At the ML-r2SCAN with HSE06 band edges level, LaSe on ZnS(110) (remark: this method failed a lab check) shows an electron barrier of 1.01 eV.

According to ML-r2SCAN with hybrid band edges, amorphous Si0.6Ca0.4O1.6 on Si (remark: a learned potential made the glass; this method failed a lab check) has an electron barrier of 2.28 eV.

According to ML-r2SCAN+rVV10, the cation-ordered rock-salt Li3NbO4 (100)/orthorhombic BaZnOS (001) interface, lattice match 2 (remark: this method failed a lab check) has a work of separation of 0.65 J/m².

At the ML-r2SCAN level, Y-doped Ag at 600 K shows a free energy of segregation to grain boundaries of -0.40 eV.